Estimates for ideal, clean interfaces

Formula	Functional	Remark	Work of separation [J/m²]
MoSi$_{2}$ (001) [I4/mmm] deposited on RbCl (100) [Fm-3m]	ML-r2SCAN+rVV10	this method failed a lab check: work of separation	0.39
Cu (111) [Fm-3m] deposited on CrO$_{2}$ (101) [P4$_{2}$/mnm]	ML-r2SCAN+rVV10	-	1.99
Dy (10-10) [P6$_{3}$/mmc] deposited on NbIr (110) [P4/mmm]	ML-r2SCAN+rVV10	-	3.58
Mo$_{3}$Ga (100) [Pm-3n] deposited on ScAl$_{3}$ (110) [Pm-3m]	ML-r2SCAN+rVV10	-	3.5
Cu$_{3}$Au (111) [Pm-3m] deposited on CdTe (111)A [F-43m]	ML-r2SCAN+rVV10	this method failed a lab check: work of separation	1.05
Zr$_{3}$AlN (001) [Cmcm] deposited on Cs$_{2}$PtC$_{2}$ (10-10) [P-3m1]	ML-r2SCAN+rVV10	this method failed a lab check: work of separation	1.15
YGe$_{3}$ (001) [Cmcm] deposited on WC (10-11) [P-6m2]	ML-r2SCAN+rVV10	-	3.03
TaN (11-20) [P-6m2] deposited on Mo$_{5}$Ge$_{3}$ (110) [I4/mcm]	ML-r2SCAN+rVV10	-	3.67
Fd-3m ZnGa2O4(111) on Pmc21 ScAlN2(100) [wurtzite (11-20)]	ML-r2SCAN+rVV10	-	3.18
ZrIr$_{3}$ (111) [Pm-3m] deposited on ScAl$_{3}$C$_{3}$ (0001) [P6$_{3}$/mmc]	ML-r2SCAN+rVV10	this method failed a lab check: work of separation	2.11
Pm-3n W(110) on I4/mmm NbPd3(112)	ML-r2SCAN+rVV10	-	4.63
TiSi (001) [Pnma] deposited on Rh (111) [Fm-3m]	ML-r2SCAN+rVV10	-	4.37
LaRh$_{2}$ (111) [Fd-3m] deposited on Sr$_{2}$ZnN$_{2}$ (001) [I4/mmm]	ML-r2SCAN+rVV10	this method failed a lab check: work of separation	1.49
Cmcm Fe3Al2Si4(010) on I4/mcm CuAl2(211)	ML-r2SCAN+rVV10	-	2.85
Pm-3m FeRh(100) on P42/mnm SnO2(110)	ML-r2SCAN+rVV10	this method failed a lab check: work of separation	2.76
Cmcm InI(010) on Fm-3m PbSe(110)	ML-r2SCAN+rVV10	-	0.44
SrY$_{2}$O$_{4}$ (101) [Pnma] deposited on MgAl$_{2}$Se$_{4}$ (0001) [R-3m]	ML-r2SCAN+rVV10	-	0.26
NiMnSb (100) [F-43m] deposited on KTaO$_{3}$ (100) [Pm-3m]	ML-r2SCAN+rVV10	this method failed a lab check: work of separation	1.05
Pm-3m MgPd(100) on I4/mmm Y2BiO2(001)	ML-r2SCAN+rVV10	-	2.86
P4/mmm MnGa(001) on R-3m RbDyS2(10-11)	ML-r2SCAN+rVV10	this method failed a lab check: work of separation	1.2
Fm-3m Al(110) on P4/nmm LaCuOSe(100)	ML-r2SCAN+rVV10	this method failed a lab check: work of separation	1.47
LaBr$_{3}$ (11-20) [P6$_{3}$/m] deposited on BAsO$_{4}$ (100) [I-4]	ML-r2SCAN+rVV10	-	0.2
Pm-3m SrTl(110) on P63/mmc Hf(0001)	ML-r2SCAN+rVV10	-	2.26
FeAl$_{6}$ (111) [Cmcm] deposited on Mo$_{3}$Ge (100) [Pm-3n]	ML-r2SCAN+rVV10	-	3.71
ThTe (110) [Pm-3m] deposited on LaSeF (10-10) [P6$_{3}$/mmc]	ML-r2SCAN+rVV10	this method failed a lab check: work of separation	1
Co (10-10) [P6$_{3}$/mmc] deposited on BaPd (010) [Cmcm]	ML-r2SCAN+rVV10	-	1.66
interface between Al (111) and TiAl-terminated Ti$_{3}$AlN (111) (antiperovskite type)	ML-r2SCAN+rVV10	this method has passed no lab check, and failed one on pairs that react	3.16
Ni$_{2}$B (101) [I4/mcm] deposited on Zr$_{5}$Si$_{3}$ (0001) [P6$_{3}$/mcm]	ML-r2SCAN+rVV10	-	4.07
I41md TaP(001) on I4/mmm Pt2Si(100)	ML-r2SCAN+rVV10	-	4.4
PtAl (110) [P2$_{1}$3] deposited on V$_{2}$C (010) [Pbcn]	ML-r2SCAN+rVV10	-	3.73
MoSi$_{2}$ (101) [I4/mmm] deposited on CaGa$_{4}$O$_{7}$ (20-1) [C2/c]	ML-r2SCAN+rVV10	this method failed a lab check: work of separation	2.02
MoSi$_{2}$ (101) [I4/mmm] deposited on Sn (110) [I4$_{1}$/amd]	ML-r2SCAN+rVV10	-	2.15